Ba2Mg2Zr2Ag4Ir2Au3 (space group Imm2, orthorhombic) was studied in ML-r²SCAN, where its K0 equals 78 GPa.